Estimated by a model fitted to DFT

Crystal & Method & W$_{sep}$ [J/m2] \\
\hline
ilmenite-type CaSnO$_3$(01$\bar{1}$2)/V$_2$Se$_9$(110) interface & ML-r²SCAN+rVV10 & 0.97 \\